{"compound": "tetragonal Ba-In-Ga compound Ba₄InGa (221) surface", "space_group": "P4/mmm", "method": "ML-r2SCAN+rVV10", "surface formation energy [J m⁻²]": 0.50}
{"compound": "vanadium diboride/gallium arsenide (001) stack", "method": "ML-r2SCAN with HSE06 band edges", "remark": "this method failed a lab check", "Ec − EF at the interface [eV]": 0.58}
{"compound": "cubic YPdSb (yttrium palladium antimonide)", "space_group": "F4̄3m", "system": "yttrium vacancy defect", "method": "ML-r2SCAN with HSE06 band edges", "remark": "further charges may be stable", "transition level ε(-/0) measured from the VBM [eV]": 0.01}
{"compound": "amorphous Hf63Ni37 oxide", "method": "ML-r2SCAN+rVV10", "remark": "a learned potential made the glass", "density [g/cc]": 8.72}
{"compound": "amorphous Ga18Ge10S72", "method": "ML-hybrid DFT (HSE06)", "remark": "a learned potential made the glass", "estimated energy gap excluding band tails [eV]": 2.58}
{"compound": "tetragonal Bi₂InO₆ (bismuth indium oxide)", "space_group": "P4₂/mnm", "system": "(110) slab", "method": "ML-DFT (r2SCAN)", "work function Φ [eV]": 6.35}
{"compound": "monoclinic Cd₂PCl₂", "space_group": "P2₁/c", "method": "ML-DFT (r2SCAN)", "bulk modulus K [GPa]": 40.2}
{"compound": "NiH2P2O6·6H2O", "space_group": "P21/c", "method": "ML-hybrid DFT (HSE06)", "estimated band gap [eV]": 6.42}